{"formula": "RbLiCrSiO6", "sg": "P63", "xc": "ML-r2SCAN", "direction-averaged phonon thermal conductivity of the isotopically pure crystal at 300 K from the Boltzmann transport equation with r2SCAN [W/mK]": 1.22}
{"formula": "amorphous Zr63Se19Nb18 oxide", "xc": "ML-r2SCAN+rVV10", "remark": "a learned potential made the glass", "density [g/cc]": 5.11}
{"formula": "orthorhombic Fe4In", "sg": "Fmmm, #69", "case": "(100)-oriented surface", "xc": "ML-r2SCAN", "γ_surf [J/m²]": 1.53}
{"formula": "TiSi2", "sg": "Fddd", "case": "(311) surface", "xc": "ML-r2SCAN", "γ_surf [J/m²]": 1.85}
{"formula": "gallium arsenide/ZnS1−xSex (x = 0.8125) heterojunction, (001) orientation, at the in-plane lattice constant of InP", "xc": "ML-HSE06 + SOC", "remark": "this method failed a lab check", "band offset VBM(first layer) − VBM(second layer) [eV]": 0.89}
{"formula": "tetragonal PaK3F8", "sg": "I4/mmm, #139", "xc": "ML-r2SCAN", "formation energy [eV per atom]": -3.69}
{"formula": "strontium(111) coating on yttrium fluoride (001)", "xc": "ML-r2SCAN+rVV10 with HSE06 band edges", "n-type SBH [eV]": 2.29}
{"formula": "Sc2Pt on Ge(110)", "xc": "ML-r2SCAN", "interfacial energy [J/m²]": -0.29}